Estimates from a network trained on simulations for materials that may not exist (not first-principles results)

With ML-r2SCAN+U and HSE06, we obtain for NaCoF3 in I222 a strongest infrared line wavenumber of 395 cm^-1.